Estimated by a model fitted to DFT

## Sr₂Nb₂O₇(010) (Cmc2₁)/SrHfO₃(001) (Pnma)
surrogate r²SCAN+rVV10 results
work of separation: 1.22 J/m²